Rough figures, taken from calculations and perturbed at random.

Modelling a film of cubic ZnS(110) on BaS(100) with approximate r2SCAN+rVV10 with HSE06 band edges, one finds that the valence band lineup (ZnS measured from BaS) is about -0.1 eV.
Here the conduction band lineup (Al0.5Ga0.5As measured from GaAs) for the interface of Al0.5Ga0.5As on GaAs(001) is given by approximate HSE06 as 0.08 eV.
What does approximate HSE06 give for the segregation energy from bulk Ge of substitutional Sn on Ge or Si sites at the Ge/Si0.25Ge0.75(001) interface (areal density 1.59 × 10¹⁴ cm⁻²) (remark: the alloy is an ordered stand-in)? about -0.04 eV.
The approximate HSE06 segregation energy from bulk Ge for Cu as an interstitial at the interface of GaAs on Ge(110) (1.46×10¹⁴ per cm²) (remark: another sort of site lies lower) is about 0.03 eV.
The approximate HSE06 result for the pair binding energy (> 0 is attractive) for In_Zn⁺¹ + V_Zn⁻² ⇌ (In_Zn-V_Zn)⁻¹ of a zinc-site vacancy adjacent to an indium substitutional on zinc in ZnSe (zinc selenide) is 0.95 eV.
For interstitial fluorine diffusion in bixbyite yttria (1- charge state), we find the approximate r2SCAN migration barrier for 3D diffusion to be 2.20 eV.
Using approximate HSE06, we find that the E_seg (relative to bulk Si0.5Ge0.5) for substitutional Se on Ge or Si sites at the Si0.5Ge0.5/Si(110) interface (areal density 1.19 × 10¹⁴ cm⁻²) (remark: the alloy is an ordered stand-in) is about 0.02 eV.
Result for an oxygen-site vacancy adjacent to a lutetium substitutional on hafnium in monoclinic hafnia, approximate r2SCAN level, ΔE relative to the closest pair (lowest found, q = +1, d = 4.52 Å): about 0.28 eV.
[approximate HSE06] The pair binding energy (> 0 is attractive) for neutral pair from neutral constituents for an oxygen-site vacancy adjacent to a germanium substitutional on gallium in monoclinic gallium(III) oxide is 0.8 eV.
